Machine-learning estimates for real and hypothetical materials:

Calculations on the a-HfSiO4–Sc3Hf interface, with 2 O/nm² at the interface with ML-r2SCAN (remark: a learned potential made the glass) yield an unrelaxed interfacial separation energy per unit area of 3.3 J m⁻². With ML-r2SCAN, we obtain for Tc3Pt on amorphous ZrO2 (remark: a learned potential made the glass; this method failed a lab check) an EWF of 4.4 eV. With ML-r2SCAN, we obtain for Fe3Si on InGaAs2(001) an interface energy of 2.0 J m⁻². With ML-HSE06, we obtain for Tl2CoBr4 (space group P21/m) an estimated band gap Eg of 3.6 eV. Calculations on Ti on amorphous ZrO2 with 4.5 O/nm² between them with ML-r2SCAN (remark: a learned potential made the glass) yield an unrelaxed interfacial separation energy per unit area of 4.4 J m⁻². With ML-r2SCAN+rVV10, we obtain for a single Se ↔ Ta site swap in PtSe5Ta (space group Cmcm) (charge: 0) a formation energy of a pair of neighbouring anti-site defects of 3.3 eV. Calculations on the (10-11) surface of CaBi2O6 (space group P-31m) (from the bulk band edges) with ML-r2SCAN yield a VBM depth below vacuum of 7.8 eV. Calculations on amorphous Si72Y28 oxide with ML-r2SCAN (remark: a learned potential made the glass) yield a formation energy E_f of -3.1 eV/atom. Calculations on amorphous Nb0.51Zr0.25Te0.24O2.25 with ML-r2SCAN (remark: a learned potential made the glass) yield a static relative permittivity of 22. Calculations on amorphous B0.57Hf0.28Zr0.15O1.72 with ML-r2SCAN+rVV10 (remark: a learned potential made the glass) yield a material density of 5.0 g cm⁻³. Calculations on ErH2 on ZnSe(110) with ML-r2SCAN with HSE06 band edges (remark: this method failed a lab check; 4f levels left out) yield an n-type barrier height of 0.4 eV. With ML-r2SCAN+rVV10, we obtain for ClHO3(001) (space group P2_12_12_1) (from the bulk band edges) a VBM depth below vacuum of 8.8 eV. Calculations on V_O migration in C10H10MnN8O6 (space group P-1) (ion charge: -2, path: the easiest) with ML-HSE06 on a learned potential's paths yield a migration energy of 1.1 eV. Calculations on P21/c HfO2(11-1) on Fm-3m PbSe(100) with ML-r2SCAN+rVV10 (remark: this method failed a lab check) yield a work of separation per unit area of 0.6 J m⁻². Calculations on a neutral O vacancy in BaAl2In2Ge3O13 (space group Immm) (O-rich) with ML-r2SCAN yield a formation energy of 4.3 eV. With ML-r2SCAN, we obtain for Ba2As (space group I4/mmm) an intrinsic resistivity at 300 K of 138 uOhm cm. With ML-r2SCAN+rVV10 with HSE06 band edges, we obtain for Cu(100) [Fm-3m]/MoO3(100) [Pnma] (remark: this method failed a lab check) an n-type barrier height of 0.2 eV. With ML-r2SCAN, we obtain for BaCa3O12Ru2Sr3 (space group Pm) (temp. 300 K) a phonon thermal conductivity of the isotopically pure crystal of 1.9 W/m-K. With ML-r2SCAN, we obtain for Ge2Mg6S (space group Fm-3m) a ΔEf of -0.4 eV/atom. With ML-r2SCAN, we obtain for LaLu6PaS13 (space group C2) a hole effective mass mh* of 1.3 m_e. With ML-r2SCAN+rVV10, we obtain for a TiW(110) [Fd-3m] [bcc (110)]/In4Sn3O12(01-1) [P-1] junction (remark: this method failed a lab check) a work of separation per unit area of 4.1 J m⁻². With ML-DD-RSH-CAM, we obtain for a C atom occupying an O lattice site in AgMgO4V (space group Pnma) (remark: further charges may be stable) a charge-state transition level (+/0) referenced to the VBM of 2.3 eV. With ML-r2SCAN, we obtain for TaIn2Cu4BSe8 (space group I-4) (at 300 K) a phonon thermal conductivity of the isotopically pure crystal of 2.0 W/m-K. Calculations on VH2 on Si(111), with segregated In with ML-r2SCAN with HSE06 band edges (remark: this method failed a lab check) yield an n-type barrier height of 0.4 eV. Calculations on AsC4Ti5(100) (space group P4_2/mmc) with ML-r2SCAN yield an electron work function of 4.3 eV. With ML-r2SCAN, we obtain for Pt4Si4SrY (space group P4mm) a K0 of 143 GPa. With ML-r2SCAN, we obtain for a dilute Sb solute in Zr (space group P6/mmm) an enthalpy of solution from the pure element of -1.5 eV. With ML-r2SCAN+rVV10, we obtain for amorphous Ta0.64Te0.25La0.11O2.27 (remark: a learned potential made the glass) a material density of 6.9 g cm⁻³. Calculations on Sr3P2O8 (space group Cmce) with ML-PBEsol+U yield a static k value of 12. Calculations on R-3m Bi2Te3(0001) on Im-3m K(110) with ML-r2SCAN+rVV10 (remark: this method failed a lab check) yield a work of separation per unit area of 0.7 J m⁻². With ML-r2SCAN, we obtain for amorphous SiO2/HfO2 with an oxide layer of 50% Ac and 50% Sr (remark: a learned potential made the glass; this method failed a lab check; the HfO2 is largely crystalline) a ΔVth of -0.92 V. Calculations on B2BaCaO5(110) (space group P2_1/c) with ML-RPBE yield an OH adsorption energy (RPBE) of 1.4 eV.